PrH2(111) [Fm-3m]/ZnTe(110) [F-43m] stack
functional: ML-r2SCAN+rVV10 with HSE06 band edges
remark: this method failed a lab check; 4f levels left out
n-SBH: 0.7 eV

Pd(100) [Fm-3m]/Sb2S3(100) [Pnma] stack
functional: ML-r2SCAN+rVV10 with HSE06 band edges
remark: this method failed a lab check
n-SBH: 0.9 eV

ErMg(110) [Pm-3m]/MgBr2(0001) [P-3m1] stack, fit 2
functional: ML-r2SCAN+rVV10 with HSE06 band edges
remark: this method failed a lab check; 4f levels left out
n-SBH: 0.7 eV

Tc(0001) [P6_3/mmc]/Ag2MoO4(110) [Fd-3m] stack
functional: ML-r2SCAN+rVV10 with HSE06 band edges
remark: this method failed a lab check
n-SBH: 1.6 eV

SrHg(100) [Pm-3m]/4H SiC(10-10) stack
functional: ML-r2SCAN+rVV10 with HSE06 band edges
remark: this method failed a lab check
n-SBH: 1.9 eV

C(0001) [P6_3/mmc]/MgPSe3(0001) [R-3] stack
functional: ML-r2SCAN+rVV10 with HSE06 band edges
remark: this method failed a lab check
n-SBH: 0.8 eV

Ag(111) [Fm-3m]/Ba2ZnN2(001) [I4/mmm] stack
functional: ML-r2SCAN+rVV10 with HSE06 band edges
remark: this method failed a lab check
n-SBH: 1.0 eV

NbP(001) [I4_1md]/Ag2GeO3(001) [P2_12_12_1] stack
functional: ML-r2SCAN+rVV10 with HSE06 band edges
remark: this method failed a lab check
n-SBH: -0.1 eV

NbN(10-12) [P-6m2]/BP(100) [F-43m] stack
functional: ML-r2SCAN+rVV10 with HSE06 band edges
remark: this method failed a lab check
n-SBH: 1.1 eV

YB6(110) [Pm-3m]/RhF3(0001) [R-3c] stack
functional: ML-r2SCAN+rVV10 with HSE06 band edges
remark: this method failed a lab check
n-SBH: 1.1 eV

P4/mmm TiAlN2(001) [rock salt (100)] on F-43m AlAs(110)
functional: ML-r2SCAN+rVV10 with HSE06 band edges
remark: this method failed a lab check
n-SBH: 0.9 eV

Ba3SnO(100) [Pm-3m]/ZnF2(110) [P4_2/mnm] stack, fit 3
functional: ML-r2SCAN+rVV10 with HSE06 band edges
remark: this method failed a lab check
n-SBH: 0.5 eV

Fd-3m LiZn(100) on Fm-3m KBr(100)
functional: ML-r2SCAN+rVV10 with HSE06 band edges
remark: this method failed a lab check
n-SBH: 1.1 eV

Nb3Al2C(100) [P4_132]/LaOF(101) [P4/nmm] stack, fit 2
functional: ML-r2SCAN+rVV10 with HSE06 band edges
remark: this method failed a lab check
n-SBH: 2.4 eV

Ta2C(01-11) [P-3m1]/ZnGeN2(010) [Pna2_1] stack
functional: ML-r2SCAN+rVV10 with HSE06 band edges
remark: this method failed a lab check
n-SBH: 0.8 eV

Be(0001) [P6_3/mmc]/LuNiSb(110) [F-43m] stack
functional: ML-r2SCAN+rVV10 with HSE06 band edges
remark: this method failed a lab check
n-SBH: 0.1 eV

I4/mmm Gd2BiO2(001) on I41/amd ScVO4(101), fit 2
functional: ML-r2SCAN+rVV10 with HSE06 band edges
remark: this method failed a lab check; 4f levels left out
n-SBH: 0.1 eV

C(0001) [P6_3/mmc]/CdS(10-10) [P6_3mc] stack
functional: ML-r2SCAN+rVV10 with HSE06 band edges
remark: this method failed a lab check
n-SBH: 0.3 eV

Cu(110) [Fm-3m]/SnSe(100) [Pnma] stack
functional: ML-r2SCAN+rVV10 with HSE06 band edges
remark: this method failed a lab check
n-SBH: 0.2 eV

NbN(100) [Fm-3m]/Sr3SiO5(101) [P4/ncc] stack
functional: ML-r2SCAN+rVV10 with HSE06 band edges
remark: this method failed a lab check
n-SBH: 1.8 eV

Hf2S(0001) [P6_3/mmc]/Bi2Te2S(0001) [R-3m] stack
functional: ML-r2SCAN+rVV10 with HSE06 band edges
remark: this method failed a lab check
n-SBH: -0.7 eV

Pm-3m MgAg(110) on P4/nmm AgLaOS(102)
functional: ML-r2SCAN+rVV10 with HSE06 band edges
remark: this method failed a lab check
n-SBH: 0.7 eV

Ti(0001) [P6_3/mmc]/BaO2H2(001) [P2_1/c] stack
functional: ML-r2SCAN+rVV10 with HSE06 band edges
remark: this method failed a lab check
n-SBH: 1.4 eV

Pt(100) [Fm-3m]/LaYO3(100) [Pnma] stack
functional: ML-r2SCAN+rVV10 with HSE06 band edges
remark: this method failed a lab check
n-SBH: 3.6 eV